ML-DFT (r2SCAN) predicts that Bi₁₂GeO₂₀ [I23] has a static dielectric constant ε0 of 44.7.

ML-r2SCAN and r2SCAN+rVV10 gives SbN2F5 [Immm] a static dielectric constant ε0 of 3.89.

ML-r2SCANh gives ZnGa₂SiP₄ [I4̄2m] a static dielectric constant ε0 of 10.8.

ML-r2SCAN+U and HSE06 gives CuMnC₄O₁₀ [P4₂/nbc] a static dielectric constant ε0 of 5.87.

ML-r2SCAN+U and HSE06 gives RbSrVF₆ [P6₃/mmc] a static dielectric constant ε0 of 7.8.

ML-r2SCANh gives Ca₆HfO₈ [Fm3̄m] a static dielectric constant ε0 of 12.0.

ML-r2SCAN+rVV10 predicts that Cs₂Hg₃Cl₈ [Cm] has a static dielectric constant ε0 of 9.1.

ML-hybrid DFT (HSE06) predicts that Ba₄TaGaO₈ [R3̄] has a static dielectric constant ε0 of 22.6.